{"formula": "AsH8AuC13N", "sg": "P21", "case": "at 300 K", "xc": "ML-r2SCAN+rVV10", "anharmonic phonon linewidth as a percentage of phonon frequency (weighted by heat capacity)": 4.52}